Estimates for ideal, clean interfaces

Calculations on a Pb (001) coating on TiO2 (110) (brookite type) with estimated r²SCAN+rVV10 (remark: this method failed a lab check: a work of adhesion's change between two substrates) yield a work of separation of 0.45 J/m².
Calculations on K(110) on Zr-ended SrZrO3(010) (orthorhombic perovskite structure) with estimated r²SCAN+rVV10 (remark: this method failed a lab check: a work of adhesion's change between two substrates) yield a work of separation of 0.64 J/m².
Calculations on cubic LaMg2 (110) on tetragonal Th2N2Te (103) with estimated r²SCAN+rVV10 (remark: this method failed a lab check: work of separation) yield a work of separation of 1.24 J/m².
With estimated r²SCAN+rVV10, we obtain for P42/nmc ZrO2(001) on Fm-3m PbSe(100) a work of separation of 0.49 J/m².
Calculations on cubic YZn (110) on hexagonal Ta5N6 (10-10) with estimated r²SCAN+rVV10 yield a work of separation of 3.64 J/m².
Calculations on bcc Ta (100) on fluorite-type PtIn2 (111) with estimated r²SCAN+rVV10 yield a work of separation of 3.15 J/m².
Calculations on L21 Co2FeAl (100) on tetragonal Mo2B (211) with estimated r²SCAN+rVV10 yield a work of separation of 4.53 J/m².
Calculations on half-Heusler YPtSb (110) on rhombohedral RbPrSe2 (10-14) with estimated r²SCAN+rVV10 yield a work of separation of 0.81 J/m².
With estimated r²SCAN+rVV10, we obtain for cubic ZrRu (100) on tetragonal NbTe4 (110) a work of separation of 2.91 J/m².
Calculations on F-43m ZnSe(111)A on P63/mmc InSe(0001) with estimated r²SCAN+rVV10 yield a work of separation of 0.33 J/m².
Calculations on B2 TiRe (100) on tetragonal K2UO4 (001) with estimated r²SCAN+rVV10 (remark: this method failed a lab check: work of separation) yield a work of separation of 1.16 J/m².
Calculations on hexagonal Ti2AlC (0001) on tetragonal Sr4As2O (001) with estimated r²SCAN+rVV10 (remark: this method failed a lab check: work of separation) yield a work of separation of 1.35 J/m².
Calculations on rhombohedral Sb (0001) on cubic YMg (110) with estimated r²SCAN+rVV10 yield a work of separation of 1.39 J/m².
Calculations on P6/mmm LaGa2(0001) on Fdd2 Sr3P4(010) with estimated r²SCAN+rVV10 (remark: this method failed a lab check: work of separation) yield a work of separation of 1.73 J/m².
With estimated r²SCAN+rVV10, we obtain for monoclinic Al2O3 (100) on PbFCl-type BaHCl (001) a work of separation of 0.31 J/m².
Calculations on tetragonal CsAuCl3 (112) on cubic Rb2TeCl6 (110) with estimated r²SCAN+rVV10 yield a work of separation of 0.18 J/m².
Calculations on orthorhombic NiSi (011) on α-ThSiO4 (110) with estimated r²SCAN+rVV10 (remark: this method failed a lab check: work of separation) yield a work of separation of 1.4 J/m².
Calculations on hexagonal WC (10-11) on orthorhombic NiSi (011) with estimated r²SCAN+rVV10 yield a work of separation of 3.73 J/m².
Calculations on cubic SrS (100) on cubic GeTe (100) with estimated r²SCAN+rVV10 yield a work of separation of 0.62 J/m².
With estimated r²SCAN+rVV10, we obtain for monoclinic MoO2 (010) on trigonal Ge2As2Te5 (0001) (remark: this method failed a lab check: work of separation) a work of separation of 0.31 J/m².
With estimated r²SCAN+rVV10, we obtain for 6H SiC (0001)A on hexagonal AlN (0001)A a work of separation of 4.85 J/m².
Calculations on monoclinic CuAl (11-2) on orthorhombic IrSi (010) with estimated r²SCAN+rVV10 yield a work of separation of 3.34 J/m².
With estimated r²SCAN+rVV10, we obtain for orthorhombic YAlO3 (001) on cubic CeO2 (110) a work of separation of 1.75 J/m².
With estimated r²SCAN+rVV10, we obtain for Fm-3m Ag(100) on Fm-3m Li2S(110) (remark: this method failed a lab check: work of separation) a work of separation of 0.76 J/m².